Q: What does ML-r2SCAN+rVV10 give for Sn(HF2)F3 in C2/c?
A: The shear modulus is 18.1 GPa.

Task: estimate the ML-r2SCAN+U result for Cs3V2(HPO4)2(PO4)2 in P1.
Answer: shear modulus 24.7 GPa